Machine-learning estimates, not calculations

P-3m1 Cs₂PtC₂(10-10) on top of Fd-3m ZnCr₂O₄(111) by ML-estimated r²SCAN+rVV10 → work of separation per unit area 0.82 J/m²